Compound & Space group & Functional & m$_{e}$* [m_e] \\
\hline
Cr4SiS8 & F-43m & ML-HSE06 with spin-orbit coupling where it matters, over all directions & 0.44 \\
Ba$_{8}$MgNi$_{7}$F$_{32}$ & P1 & ML-r2SCAN+U & 29 \\
C$_{15}$H$_{15}$O$_{2}$RuLa & I4mm & ML-r2SCAN+rVV10 & 4.6 \\
Ag3Bi3TiS8 & R-3m & ML-r²SCAN & 1.82 \\
La$_{2}$YWO$_{3}$N$_{3}$ & P2$_{1}$ & ML-r²SCAN & 1.61 \\
CuInF$_{5}$ & C2/c & ML-r2SCAN+rVV10 & 12.5 \\
Tl(VO$_{3}$)$_{3}$·3H$_{2}$O & R-3 & ML-r2SCAN+rVV10 & 5.5 \\
C15H17ClO3Se & P-1 & ML-r2SCAN+rVV10 & 6.9 \\
C$_{8}$H$_{11}$BaF$_{4}$N$_{6}$O$_{2}$ & P-1 & ML-r2SCAN+rVV10 & 10.6 \\
Ba$_{2}$GdNbO$_{6}$ & I4/m & ML-r²SCAN & 0.74 \\
MgV4O8F4 & C2/c & ML-r2SCAN+U+rVV10 & 4.3 \\
CuLaRhO$_{4}$ & Imma & ML-r²SCAN & 3.6 \\
KTlCdBr4 & P21/m & ML-r2SCAN+rVV10 & 0.77 \\
Na$_{2}$Ge$_{2}$O$_{5}$ & Pbca & ML-r2SCAN+U & 0.43 \\
Ga$_{2}$SiSe & I-42d & ML-r²SCAN & 0.275 \\
In$_{2}$BaSe$_{4}$ & P-42m & ML-r2SCAN+rVV10 & 0.257 \\
BaAu$_{3}$GaS$_{4}$ & Pnna & ML-HSE06+SOC & 0.44 \\
KPdMo$_{2}$O$_{8}$ & P-3 & ML-r²SCAN & 5.4 \\
FrLiZnCl$_{4}$ & P2$_{1}$/m & ML-r2SCAN+rVV10 & 0.44 \\
CsK$_{2}$Ca$_{2}$Cl$_{7}$ & I4/mmm & ML-r2SCAN+rVV10 & 0.49 \\
MgZn$_{3}$C$_{6}$N$_{18}$ & P4$_{1}$2$_{1}$2 & ML-r²SCAN & 3.8 \\
NaUO$_{2}$(AlO$_{3}$) & Pbcm & ML-r²SCAN & 26.3 \\
Al$_{2}$NbO$_{5}$ & Pnnm & ML-r²SCAN & 3.7 \\
Ba2MgSbMo3O12 & Cmm2 & ML-r2SCAN+U & 3.6 \\
LiGaCr$_{4}$S$_{8}$ & I4$_{1}$/a & ML-r²SCAN & 0.87 \\
CaY$_{2}$Te$_{4}$ & Pnma & ML-r2SCAN+rVV10, without spin-orbit coupling, over all directions & 0.47 \\
Na3Ni2F7 & I4/mmm & ML-r2SCAN+U & 3.4 \\
LiSbO$_{2}$ & P6$_{3}$/mmc & ML-r²SCAN & 0.54 \\
Bi$_{2}$CoO$_{4}$ & Fd-3m & ML-r2SCAN+U & 0.57 \\
SrAl2H6 & R3m & ML-r2SCAN+rVV10 & 0.58 \\
ZnBe$_{2}$Te$_{3}$ & I-4m2 & ML-r2SCAN+rVV10 & 0.39 \\
Mn2CdI4Br2 & C2 & ML-r2SCAN+U+rVV10 & 0.68 \\